Machine-learning estimates for possibly hypothetical materials (not first-principles results).

ML-DFT-r2SCAN predicts that LiBH₄ [P4₂/m] (300 K) has a lattice contribution to thermal conductivity in the isotopically pure limit of 2.4 W/m·K.